Predictions of a model fitted to DFT for known or invented materials (not first-principles results)

[ML-r2SCAN+rVV10 with HSE06 band edges] phosphorus pentoxide (P2O5) (Pnma), point defect H_i, at the chemical potential limit most favorable to the defect (remark: further charges may be stable): defect formation energy at mid-gap = 1.30 eV
[an ML model of the study of a defect (r2SCAN+rVV10, against HSE06's band edges, with one trapped carrier's self-interaction removed)] TaSi3S7 (Pc), point defect Al_Si (remark: further charges may be stable): ΔE_f of the defect at midgap under optimal growth conditions for its formation = 0.26 eV
[ML-r2SCAN with HSE06 band edges] AuInV2O8 (Cc), point defect Va_O, at the chemical potential limit most favorable to the defect (remark: further charges may be stable): defect formation energy at mid-gap = 2.16 eV
[ML-r2SCAN with HSE06 band edges] cadmium gallate (CdGa2O4) (Pna21), point defect Li_Cd, at the chemical potential limit most favorable to the defect (remark: further charges may be stable): defect formation energy at mid-gap = 1.57 eV
[an ML model of the study of a defect (r2SCAN+rVV10, against HSE06's band edges)] As8S9 (P2/c), point defect Co_i (remark: further charges may be stable): ΔE_f of the defect at midgap under optimal growth conditions for its formation = 1.95 eV
[an ML model of the study of a defect (r2SCAN, against HSE06's band edges)] ordered CuAlTe0.5S1.5 (C2), point defect H_i (remark: further charges may be stable): ΔE_f of the defect at midgap under optimal growth conditions for its formation = 1.65 eV
[ML-r2SCAN with HSE06 band edges] ZnH15C7S4N4 (C2/c), point defect Al_Zn, at the chemical potential limit most favorable to the defect (remark: further charges may be stable): defect formation energy at mid-gap = 1.55 eV
[an ML model of the study of a defect (r2SCAN+rVV10, against HSE06's band edges)] Al7Sc6Sb13 (R3), point defect H_i (remark: further charges may be stable): ΔE_f of the defect at midgap under optimal growth conditions for its formation = 1.13 eV
[ML-r2SCAN with HSE06 band edges] Pb3P6O6N8 (P-3), point defect v_P, at the chemical potential limit most favorable to the defect (remark: further charges may be stable): defect formation energy at mid-gap = 5.67 eV
[ML-r2SCAN with HSE06 band edges] FeCeAsP2O11 (P21), point defect Mn_Fe, at the chemical potential limit most favorable to the defect (remark: further charges may be stable): defect formation energy at mid-gap = 0.46 eV
[an ML model of the study of a defect (r2SCAN, against HSE06's band edges)] AlLiSi2As4 (I-4), point defect Na_Li (remark: further charges may be stable): ΔE_f of the defect at midgap under optimal growth conditions for its formation = 0.85 eV
[ML-r2SCAN+rVV10 with HSE06 band edges] ordered Bi2Te1.5Se1.5 (R3m), point defect v_Se, at the chemical potential limit most favorable to the defect (remark: further charges may be stable): defect formation energy at mid-gap = 0.86 eV
[ML-r2SCAN with HSE06 band edges] scandium disilicate (Sc2Si2O7) (C2/m), point defect P_Si, at the chemical potential limit most favorable to the defect (remark: further charges may be stable): defect formation energy at mid-gap = -0.26 eV
[ML-r2SCAN+rVV10 with HSE06 band edges] CsOH·3H2O (P21/c), point defect Sr_Cs, at the chemical potential limit most favorable to the defect (remark: further charges may be stable): defect formation energy at mid-gap = 1.18 eV
[ML-r2SCAN with HSE06 band edges] Al3O7P (R3m), point defect Mg_Al, at the chemical potential limit most favorable to the defect (remark: further charges may be stable): defect formation energy at mid-gap = 0.05 eV
[ML-r2SCAN with HSE06 band edges] Fe3YO6 (P21/m), point defect v_O, at the chemical potential limit most favorable to the defect (remark: further charges may be stable): defect formation energy at mid-gap = 0.12 eV
[an ML model of the study of a defect (r2SCAN, against HSE06's band edges)] SnAgCsS3 (P4/mcc), point defect Br_Ag (remark: further charges may be stable): ΔE_f of the defect at midgap under optimal growth conditions for its formation = 1.42 eV
[ML-r2SCAN with HSE06 band edges] ordered BeTe0.5Se0.5 (I-42d), point defect Te_i, at the chemical potential limit most favorable to the defect (remark: further charges may be stable): defect formation energy at mid-gap = 4.53 eV
[ML-r2SCAN with HSE06 band edges] Zn3TeS2 (Cc), point defect Au_S, at the chemical potential limit most favorable to the defect (remark: further charges may be stable): defect formation energy at mid-gap = 1.67 eV
[ML-r2SCAN with HSE06 band edges] SnBi12O20 (I23), point defect Bi_Sn, at the chemical potential limit most favorable to the defect (remark: further charges may be stable): defect formation energy at mid-gap = 0.21 eV
[ML-r2SCAN with HSE06 band edges] CuGdO2 (R-3m), point defect Cu_i, at the chemical potential limit most favorable to the defect (remark: further charges may be stable): defect formation energy at mid-gap = 1.85 eV
[ML-r2SCAN with HSE06 band edges] TiSrSiO5 (C2/c), point defect P_Si, at the chemical potential limit most favorable to the defect (remark: further charges may be stable): defect formation energy at mid-gap = -1.45 eV
[ML-r2SCAN with HSE06 band edges] Zn2HgCaS4 (I-42m), point defect Zn_Ca, at the chemical potential limit most favorable to the defect (remark: further charges may be stable): defect formation energy at mid-gap = 0.04 eV
[ML-r2SCAN with HSE06 band edges] alpha-lithium orthoborate, point defect Te_Li, at the chemical potential limit most favorable to the defect (remark: further charges may be stable): defect formation energy at mid-gap = 3.91 eV
[an ML model of the study of a defect (r2SCAN+rVV10, against HSE06's band edges)] ordered GeSe0.25S0.75 (P-1), point defect Te_S (remark: further charges may be stable): ΔE_f of the defect at midgap under optimal growth conditions for its formation = 0.21 eV
[ML-r2SCAN with HSE06 band edges] CaS3O10 (P21/c), point defect N_O, at the chemical potential limit most favorable to the defect (remark: further charges may be stable): defect formation energy at mid-gap = 1.81 eV
[ML-r2SCAN+rVV10 with HSE06 band edges] niobium trisulfide (NbS3) (P21/c), point defect At_S, at the chemical potential limit most favorable to the defect (remark: further charges may be stable): defect formation energy at mid-gap = 2.12 eV
[an ML model of the study of a defect (r2SCAN, against HSE06's band edges)] CaBaSi (Pnma), point defect H_i (remark: further charges may be stable): ΔE_f of the defect at midgap under optimal growth conditions for its formation = 0.41 eV
[ML-r2SCAN+rVV10 with HSE06 band edges] ordered CaSi0.5Ge0.5As2S6 (R-3m), point defect v_S, at the chemical potential limit most favorable to the defect (remark: further charges may be stable): defect formation energy at mid-gap = 0.73 eV
[ML-r2SCAN+rVV10 with HSE06 band edges] ScSbSe3 (R3m), point defect Ge_Sb, at the chemical potential limit most favorable to the defect (remark: further charges may be stable): defect formation energy at mid-gap = -0.54 eV
[ML-r2SCAN with HSE06 band edges] strontium metaniobate (SrNb2O6) (Pnma), point defect v_Sr, at the chemical potential limit most favorable to the defect (remark: further charges may be stable): defect formation energy at mid-gap = 1.68 eV
[ML-r2SCAN with HSE06 band edges] PbZnB2O6 (P2/c), point defect Zn_i, at the chemical potential limit most favorable to the defect (remark: further charges may be stable): defect formation energy at mid-gap = 1.30 eV